Calculated results with some random noise added

| Crystal | Space group | Case | Functional | Remark | Result |
|---|---|---|---|---|---|
| monoclinic gallium oxide | - | complex of hydrogen at an interstitial site and chlorine incorporated on the oxygen sublattice | approximate hybrid DFT (HSE06) | - | pair binding energy (Cl$_{O}^{1+}$ + H$_{i}^{1+}$ + 2 e⁻ -> (Cl$_{O}$–H$_{i}$)$^{0}$, positive if bound) -0.79 eV |
| ZnTe | F-43m | Hf migration by the interstitial mechanism, zinc-blende, charge +1, unpaired electrons: 3 | approximate hybrid DFT (HSE06) | The search reached its limit of time before it had tried every likely hop, so a lower path is likelier than usual; If the spin changes on the way, to 1 unpaired electrons, the barrier in r2SCAN could be as low as 0.99 eV | barrier to long-range migration in three dimensions 1.66 eV |
| IGZO | #10 | complex of nitrogen incorporated on the oxygen sublattice and nitrogen incorporated on the oxygen sublattice, an ordered alloy | approximate hybrid DFT (HSE06) | - | pair binding energy (neutral defects, positive if bound) -0.22 eV |
| baddeleyite (zirconia) | - | complex of a native oxygen interstitial and hafnium incorporated on the zirconium sublattice | approximate hybrid DFT (HSE06) | - | pair binding energy (Fermi level at the conduction band minimum, positive if bound) -0.28 eV |
| wurtzite gallium nitride | - | complex of a native nitrogen interstitial and arsenic incorporated on the nitrogen sublattice | approximate hybrid DFT (HSE06) | - | trap level E$_{t}$ − E$_{v}$ (1+/0) 2.74 eV |
| B4 zinc oxide | - | complex of sulfur incorporated on the oxygen sublattice and sodium incorporated on the zinc sublattice | approximate hybrid DFT (HSE06) | - | trap level E$_{t}$ − E$_{v}$ (1+/1-) 1.45 eV |
| SiC | F-43m | vanadium migration by the interstitial mechanism, 3C, charge 0, unpaired electrons: 5 | approximate hybrid DFT (HSE06) | In r2SCAN, at the highest saddle, a mostly filled level lies 0.13 eV above the host's conduction edge, so with that method's gap the defect may not hold this charge there; If the spin changes on the way, to 3 unpaired electrons, the barrier in r2SCAN could be as low as 2.88 eV; If the spin changes on the way, to 3 unpaired electrons, the barrier in HSE06 could be as low as 2.90 eV; If the spin changes on the way, to 1 unpaired electrons, the barrier in r2SCAN in the smaller cell could be as low as 3.09 eV | barrier to long-range migration in three dimensions 3.03 eV |
| hexagonal La2O3 | P-3m1 | Zr on La's site next to a vacancy of O | approximate hybrid DFT (HSE06) | a level of Zr_La(0) may be missing | pair binding energy (neutral defects, positive if bound) -0.15 eV |